Estimates for ideal, clean interfaces

We ran ML-estimated r2SCAN+rVV10 on I41/amd BaCu2O2(001) on P4/nmm NdOCl(001) and found that its interface separation energy is 0.6 J m-2.
We ran ML-estimated r2SCAN+rVV10 on cubic YMg(100) on a Pu2C3-type Y2C3(100) substrate and found that its interface separation energy is 2.48 J m-2.
We ran ML-estimated r2SCAN+rVV10 on B20 PdGa(100) on a tetragonal Nb4N5(001) substrate and found that its interface separation energy is 1.69 J m-2.
When orthorhombic SrSn(010) on an orthorhombic La3TaO7(110) substrate is calculated with ML-estimated r2SCAN+rVV10 (remark: this method failed a lab check: work of separation), the interface separation energy is 0.97 J m-2.
We ran ML-estimated r2SCAN+rVV10 on cubic Pd3Sn(111) on a trigonal MgCl2(0001) substrate (remark: this method failed a lab check: work of separation) and found that its interface separation energy is 0.29 J m-2.
We ran ML-estimated r2SCAN+rVV10 on hexagonal Hf5Ge3(0001) on a trigonal La2O2S(0001) substrate (remark: this method failed a lab check: work of separation) and found that its interface separation energy is 1.69 J m-2.
When TiSi2(111) [Fddd] on a cubic ScPdSb(110) substrate is calculated with ML-estimated r2SCAN+rVV10 (remark: this method failed a lab check: work of separation), the interface separation energy is 1.91 J m-2.
We ran ML-estimated r2SCAN+rVV10 on orthorhombic Ba2ZnAs2(010) on a β-CdUO4(010) substrate and found that its interface separation energy is 0.79 J m-2.
When fcc Pd(100) on an orthorhombic CaCl2(100) substrate is calculated with ML-estimated r2SCAN+rVV10 (remark: this method failed a lab check: work of separation), the interface separation energy is 0.71 J m-2.
We ran ML-estimated r2SCAN+rVV10 on I4/mmm TaNi2(001) on Fm-3m Cu(111) and found that its interface separation energy is 3.83 J m-2.
When the AgMg(110)/Co2Si-type Ni2Si(210) interface is calculated with ML-estimated r2SCAN+rVV10 (remark: this method has passed no lab check, and failed one on pairs that react), the work of interfacial separation per unit area is 2.61 J m-2.
We ran ML-estimated r2SCAN+rVV10 on cubic LaZn(111) on an AlB2-type ThNi2(0001) substrate and found that its interface separation energy is 3.27 J m-2.
We ran ML-estimated r2SCAN+rVV10 on tetragonal Zr2Si(101) on a fcc Pt(111) substrate and found that its interface separation energy is 5.24 J m-2.
We ran ML-estimated r2SCAN+rVV10 on tetragonal SrGa4(103) on an α-Ti3SiC2(0001) substrate and found that its interface separation energy is 3.09 J m-2.
When P63/mmc GaS(0001) on P21/m ZrS3(001) is calculated with ML-estimated r2SCAN+rVV10, the interface separation energy is 0.24 J m-2.
We ran ML-estimated r2SCAN+rVV10 on tetragonal CrO2(100) on an orthorhombic Pd2B(101) substrate and found that its interface separation energy is 1.45 J m-2.